* AlGaSb (43.75% Al)/InAlAs (81.25% In) grown on InAs(001): ML-HSE06 + spin-orbit coupling (remark: this method failed a lab check) ΔE$_{c}$ (In$_{0.8125}$Al$_{0.1875}$As relative to Al$_{0.4375}$Ga$_{0.5625}$Sb) -1.04 eV